crystal  space group  case  functional  remark  result
amorphous As56Ga15Se19Te10  -  -  ML-r2SCAN+D3  a learned potential made the glass  predicted band gap Eg excluding band-tail states 1.35 eV
La3In on a c-BN(001) substrate  -  -  ML-r2SCAN with HSE06 band edges  this method failed a lab check  Schottky barrier Φn 3.62 eV
SrLa2Co2PO10  P-42c  -  ML-r2SCAN+U+rVV10  -  predicted bandgap energy 0.16 eV
S1 Te1 Zn2  Cm, monoclinic  antisite Te on the Zn sublattice  ML-r2SCAN with HSE06 band edges  further charges may be stable  trap level Et − Ev (+1/0) 0.66 eV